| formula | space group | system | functional | result |
|---|---|---|---|---|
| HgMg2Te3 | Cc, monoclinic | (1 0 1)-oriented surface, from the bulk band edges | ML-r2SCAN+rVV10 | CBM depth below vacuum 4.15 eV |
| Fe15RhPt56 | Cm, monoclinic | - | ML-r2SCAN meta-GGA | DOS at E_F 0.74 per eV per atom |